Approximate values: calculated results with some random noise added.

Our approximate r2SCAN (VASP, relaxed) estimate of the ΔE_seg (bulk reference) for substitutional P on Si site 3 (4 Ti and 2 Si neighbors) in layer 1 of the a-Ti₀.₅₀(Si,Ge)0.50/Si₀.₅Ge₀.₅ interface (sample 6) is about -1.8 eV.
The predicted ΔE_seg (bulk reference) for the boron dopant replacing silicon at site 2 of atomic plane 5 (coordinated by 4 Si) at the interface between silicon and amorphous Ti₀.₅₀Si₀.₅₀, sample 1, using approximate r2SCAN (VASP, relaxed), is -0.55 eV.
Our approximate HSE06 (VASP, unrelaxed, k points: 2) estimate of the ΔE_seg (bulk reference) for sample 6 of the interface between amorphous Ti₀.₅₀(Si,Ge)0.50 and the underlying Si₀.₅Ge₀.₅ with P-for-Ge substitution in the film (site 6, adjacent to 5 Ti and 2 Si) is -1.2 eV.
The approximate r2SCAN (VASP, relaxed, force limit: 0.015, k points: 4) number for the ΔE_seg (bulk reference) of the S_Si defect at film site 1 of Si/a-Ti₀.₅₀Si₀.₅₀ interface sample 1 (coordination environment: 4 Ti, 1 Si) is about -2.68 eV.
The predicted ΔE_seg (bulk reference) for S_Si at the a-Ti₀.₅₀(Si,Ge)0.50/Si₀.₅Ge₀.₅ interface (wide sample 3, layer 5, site 3, nearest neighbors: 1 Ge, 3 Si), using approximate HSE06 + SOC, is -0.9 eV.
With approximate r2SCAN (Ansatz, on VASP's structure), the ΔE_seg (bulk reference) for an amorphous Ti₀.₅₀(Si,Ge)0.50 contact to Si₀.₅Ge₀.₅ with Ge replaced by Se in the film (site 12 of wide sample 7, neighbors: 4 Ti, 2 Ge) is about -2.07 eV.
Based on approximate r2SCAN (VASP, relaxed), the ΔE_seg (bulk reference) for substitutional Sn on Ge site 4, coordinated by 1 Ti, 3 Ge and 1 Si, in atomic layer 2 of the Si₀.₅Ge₀.₅/amorphous Ti₀.₃₃(Si,Ge)0.67 interface (sample 4) is estimated at -0.1 eV.
The value we adopt for the approximate r2SCAN (VASP, relaxed) ΔE_seg (bulk reference) of Sb_Si at the a-Ti₀.₅₀(Si,Ge)0.50/Si₀.₅Ge₀.₅ interface (wide sample 5, layer 2, site 1, nearest neighbors: 2 Ge, 2 Si) is -0.80 eV.
We consider Sb for Ge in plane 4 (site 1, with 4 Ge as neighbours) at a contact of amorphous Ti0.50Ge0.50 on Ge, sample 2, for which the approximate r2SCAN (VASP, relaxed) ΔE_seg (bulk reference) is -0.18 eV.
For the ΔE_seg (bulk reference) for sample 22 of the interface between amorphous Ti₀.₅₀(Si,Ge)0.50 and the underlying Si₀.₅Ge₀.₅ with Se-for-Ge substitution in the film (site 3, adjacent to 4 Ti and 2 Si), the approximate r2SCAN (VASP, relaxed) value is -2.37 eV.
Density functional theory with approximate r2SCAN (VASP, relaxed) puts the ΔE_seg (bulk reference) for As substituting for Ge in plane 3 (site 3, 1 Ge and 3 Si neighbors) at the a-Ti₀.₅₀(Si,Ge)0.50/Si₀.₅Ge₀.₅ interface, sample 11 at about -0.2 eV.
